Estimated by a model fitted to DFT

According to estimated HSE06, the nearest-neighbour pair of the V_O defect and the Ge_In substitutional defect in InGaZnO4 (space group P2/m) (an ordered alloy) has a binding energy for Ge_In(+1) + v_O(+2) → Ge_In–v_O(+3) of -0.43 eV.